Approximate values from a learned model

Calculations on Ho₄Fe₃Sb₂Te₄Se₈ in I-42m, No. 121 (at T = 300 K) with ML-r2SCAN+rVV10 yield an anharmonic phonon linewidth as a percentage of phonon frequency (weighted by heat capacity) of 3.07. With ML-DFT (r2SCAN), we obtain for TlSnSb₃S₆ in Pnc2, No. 30 (at T = 300 K) an anharmonic phonon linewidth as a percentage of phonon frequency (weighted by heat capacity) of 6.48. With ML-DFT (r2SCAN), we obtain for Ca₃MoO₅ in P2₁, No. 4 (at T = 300 K) an anharmonic phonon linewidth as a percentage of phonon frequency (weighted by heat capacity) of 2.55. Calculations on Ba2SrYAu5S7 in I41/amd (at 300 K) with ML-r2SCAN+rVV10 yield an anharmonic phonon linewidth as a percentage of phonon frequency (weighted by heat capacity) of 3.92. With ML-r2SCAN+U, we obtain for Na₄Fe₃Mo₃O₁₁ in P2₁/c, No. 14 (at T = 300 K) an anharmonic phonon linewidth as a percentage of phonon frequency (weighted by heat capacity) of 2.27. Calculations on ordered BaScTe₀.₇₅Se₂.₂₅Au in P2₁/c, No. 14 (at T = 300 K) with ML-r2SCAN+rVV10 yield an anharmonic phonon linewidth as a percentage of phonon frequency (weighted by heat capacity) of 5.12. Calculations on SrSm₃Ga₂S₁₀ in P2₁/c, No. 14 (at T = 300 K) with ML-r2SCAN+rVV10 yield an anharmonic phonon linewidth as a percentage of phonon frequency (weighted by heat capacity) of 2.59. Calculations on Ca3GeSe2S3 in Pnnm (at 300 K) with ML-r2SCAN+rVV10 yield an anharmonic phonon linewidth as a percentage of phonon frequency (weighted by heat capacity) of 2.79. With ML-DFT (r2SCAN), we obtain for Yb₂ZnH₆ in Fm-3m, No. 225 (at T = 300 K) an anharmonic phonon linewidth as a percentage of phonon frequency (weighted by heat capacity) of 4.00. Calculations on Cu₃MgYSe₄ in P-43m, No. 215 (at T = 300 K) with ML-DFT (r2SCAN) yield an anharmonic phonon linewidth as a percentage of phonon frequency (weighted by heat capacity) of 5.51. Calculations on Cs4PbO4 in P-1 (at 300 K) with ML-DFT (r2SCAN) yield an anharmonic phonon linewidth as a percentage of phonon frequency (weighted by heat capacity) of 7.41. With ML-r2SCAN+rVV10, we obtain for K₂LiMnCl₆ in R-3m, No. 166 (at T = 300 K) an anharmonic phonon linewidth as a percentage of phonon frequency (weighted by heat capacity) of 7.90. With ML-DFT (r2SCAN), we obtain for KBC₃F₅ in P2₁/c, No. 14 (at T = 300 K) an anharmonic phonon linewidth as a percentage of phonon frequency (weighted by heat capacity) of 6.60. With ML-r2SCAN+rVV10, we obtain for SrGa₂P₂ in P2₁/c, No. 14 (at T = 300 K) an anharmonic phonon linewidth as a percentage of phonon frequency (weighted by heat capacity) of 1.15. With ML-r2SCAN+U, we obtain for Zr₂OSe₃ in C2/m, No. 12 (at T = 300 K) an anharmonic phonon linewidth as a percentage of phonon frequency (weighted by heat capacity) of 1.75. Calculations on Rb3Tb3Si3Mo16S43 in P212121 (at 300 K) with ML-r2SCAN+rVV10 yield an anharmonic phonon linewidth as a percentage of phonon frequency (weighted by heat capacity) of 1.20. With ML-DFT (r2SCAN), we obtain for Sr2Mg(PO4)2 in P1 (at 300 K) an anharmonic phonon linewidth as a percentage of phonon frequency (weighted by heat capacity) of 3.95. With ML-r2SCAN+rVV10, we obtain for K₂LiInP₂ in Pm, No. 6 (at T = 300 K) an anharmonic phonon linewidth as a percentage of phonon frequency (weighted by heat capacity) of 2.35. Calculations on ordered Mg₀.₂Cd₀.₈Se in P3m1, No. 156 (at T = 300 K) with ML-DFT (r2SCAN) yield an anharmonic phonon linewidth as a percentage of phonon frequency (weighted by heat capacity) of 1.86. Calculations on ScYAl2O6 in C2/c (at 300 K) with ML-DFT (r2SCAN) yield an anharmonic phonon linewidth as a percentage of phonon frequency (weighted by heat capacity) of 1.60. Calculations on Re₂MoH₂O₆ in I-4, No. 82 (at T = 300 K) with ML-r2SCAN+U yield an anharmonic phonon linewidth as a percentage of phonon frequency (weighted by heat capacity) of 1.17. With ML-r2SCAN+U, we obtain for Zn₅O₈ in C2/m, No. 12 (at T = 300 K) an anharmonic phonon linewidth as a percentage of phonon frequency (weighted by heat capacity) of 3.26. Calculations on CaAgInSe₃ in Cm, No. 8 (at T = 300 K) with ML-r2SCAN+rVV10 yield an anharmonic phonon linewidth as a percentage of phonon frequency (weighted by heat capacity) of 6.16. Calculations on SeRuF₆ in R-3, No. 148 (at T = 300 K) with ML-DFT (r2SCAN) yield an anharmonic phonon linewidth as a percentage of phonon frequency (weighted by heat capacity) of 5.48. With ML-r2SCAN+rVV10, we obtain for Ba2BeSbAs in Pm (at 300 K) an anharmonic phonon linewidth as a percentage of phonon frequency (weighted by heat capacity) of 1.52. Calculations on CaMnFe₄O₈ in F-43m, No. 216 (at T = 300 K) with ML-r2SCAN+U yield an anharmonic phonon linewidth as a percentage of phonon frequency (weighted by heat capacity) of 2.47. Calculations on Ho₃Mg₂ZnP₃O₃ in P-1, No. 2 (at T = 300 K) with ML-r2SCAN+U yield an anharmonic phonon linewidth as a percentage of phonon frequency (weighted by heat capacity) of 2.52. With ML-r2SCAN+rVV10, we obtain for Cs₂Zn₃Ge₂S₈ in P-1, No. 2 (at T = 300 K) an anharmonic phonon linewidth as a percentage of phonon frequency (weighted by heat capacity) of 3.59. With ML-DFT (r2SCAN), we obtain for MgGd₂PtO₅ in P4/mbm, No. 127 (at T = 300 K) an anharmonic phonon linewidth as a percentage of phonon frequency (weighted by heat capacity) of 2.76. With ML-DFT (r2SCAN), we obtain for BaPtTeO₆ in P312, No. 149 (at T = 300 K) an anharmonic phonon linewidth as a percentage of phonon frequency (weighted by heat capacity) of 0.84. With ML-DFT (r2SCAN), we obtain for Sc₂GeO₅ in C2/c, No. 15 (at T = 300 K) an anharmonic phonon linewidth as a percentage of phonon frequency (weighted by heat capacity) of 1.45. Calculations on TiSiC3N12 in Cmce (at 300 K) with ML-DFT (r2SCAN) yield an anharmonic phonon linewidth as a percentage of phonon frequency (weighted by heat capacity) of 4.44.